Task: estimate the ML-r²SCAN+rVV10 result for sodium chloride (100) deposited on thallium indium diselenide (110) (remark: this method failed a lab check).
Answer: work of interfacial separation 0.18 J m⁻²

Task: estimate the ML-r²SCAN+rVV10 result for aluminum (100) deposited on dizirconium silicide (001) (remark: this method failed a lab check).
Answer: work of interfacial separation 3.56 J m⁻²

Q: What does ML-r²SCAN+rVV10 give for Sb2Te (0001) deposited on YPt3 (111) (remark: this method failed a lab check)?
A: The work of interfacial separation is 1.76 J m⁻².

Q: What does ML-r²SCAN+rVV10 give for Fm-3m Ar(110) on Pbca HfO2(001), fit 3 (remark: this method failed a lab check)?
A: The work of interfacial separation is 0.16 J m⁻².

Task: estimate the ML-r²SCAN+rVV10 result for potassium chloride (100) deposited on ruthenium aluminide (100) (remark: this method failed a lab check).
Answer: work of interfacial separation 0.89 J m⁻²

Task: estimate the ML-r²SCAN+rVV10 result for Pb2OClF (001) deposited on tantalum (110), fit 3 (remark: this method failed a lab check).
Answer: work of interfacial separation 1.79 J m⁻²

Task: estimate the ML-r²SCAN+rVV10 result for cubic tantalum nitride (100) deposited on lanthanum oxysulfide (0001) (remark: this method failed a lab check).
Answer: work of interfacial separation 1.44 J m⁻²

Q: What does ML-r²SCAN+rVV10 give for ScPd3 (100) deposited on Zn3Mo2O9 (10-2) (remark: this method failed a lab check)?
A: The work of interfacial separation is 1.68 J m⁻².